Zr(0001)–single-layer PdSe2 interface by ML-r²SCAN+rVV10 with HSE06 band edges (remark: this method failed a lab check) → electron barrier 1.20 eV
a-In29.9Hf8.4O61.7 by ML-r²SCAN+rVV10 (remark: a learned potential made the glass) → Young's modulus 114 GPa
Ga2SnTi3 (#65) by ML-r2SCAN → formation energy -0.45 eV/atom
MnFeBi2PdPt (P63/mmc) by ML-r2SCAN → mean linear thermal expansion at 300 K 14.9 ppm/K
BeNiPt (#216), (110) face by ML-RPBE → adsorption energy of CO by RPBE -1.62 eV
Ga6Rh5Cu (Immm) by ML-r2SCAN → plasma frequency 4.69 eV
InMoNbO12V2 (#4) by ML-HSE06, on the structure from r²SCAN → electronic permittivity in HSE06 3.89
Ta29AsN50 (Amm2) by ML-r2SCAN → shear modulus 109 GPa
amorphous Zn63La37 oxide by ML-r²SCAN+rVV10 (remark: a learned potential made the glass) → density 5.93 g/cm³
a-B22Al20.6Si2.2O28.7N26.5 by ML-r²SCAN+rVV10 (remark: a learned potential made the glass) → formation energy -1.96 eV/atom
AlGaN (Al content 50%)/InAlN (In content 6.25%) heterojunction, pseudomorphic on GaN(0001) by ML-HSE06+SOC (remark: this method failed a lab check) → electron barrier from the first layer into the second 0.40 eV
Re(0001) coating on polar orthorhombic hafnia-structured HfO2(100) by ML-r²SCAN+rVV10 (remark: this method failed a lab check) → work of separation 1.76 J/m²